Machine-learning estimates, not calculations

surrogate r2SCAN+rVV10 run on P4/nmm HfSiS(001) on Fd-3m Gd2Ti2O7(100) (remark: this method failed a lab check: work of separation) finished: ideal work of separation = 1.26 J/m2
surrogate r2SCAN+rVV10 run on hexagonal Si3N4(0001) covered by CaMg2As2(0001) finished: ideal work of separation = 2.41 J/m2
surrogate r2SCAN+rVV10 run on PrMg(110) covered by Rh2P(110) finished: ideal work of separation = 3.48 J/m2
surrogate r2SCAN+rVV10 run on Bi2OS2(001) covered by Ni3P(100) (remark: this method failed a lab check: work of separation) finished: ideal work of separation = 1.41 J/m2
surrogate r2SCAN+rVV10 run on PbClF(001) covered by LaMg2(100) (remark: this method failed a lab check: work of separation) finished: ideal work of separation = 1.16 J/m2
surrogate r2SCAN+rVV10 run on Pm-3m TbZn(110) on Fm-3m Co2MnSi(111) finished: ideal work of separation = 3.71 J/m2
surrogate r2SCAN+rVV10 run on GaP(111)B covered by GaAs(111)B finished: ideal work of separation = 1.52 J/m2
surrogate r2SCAN+rVV10 run on P63mc CdS(0001)A on F-43m GaAs(111)B finished: ideal work of separation = 1.48 J/m2
surrogate r2SCAN+rVV10 run on Na(110)/berlinite-structured AlPO4(10−12) interface (remark: this method failed a lab check: a work of adhesion's change between two substrates) finished: ideal work of separation = 0.85 J/m2
surrogate r2SCAN+rVV10 run on InN(0001)A covered by Ti(0001) (remark: this method failed a lab check: work of separation) finished: ideal work of separation = 4.17 J/m2
surrogate r2SCAN+rVV10 run on P63/mmc Zr(10-10) on I4/mmm TiAl3(001) finished: ideal work of separation = 3.74 J/m2
surrogate r2SCAN+rVV10 run on Nb3S4(10-10) covered by In(110) finished: ideal work of separation = 1.47 J/m2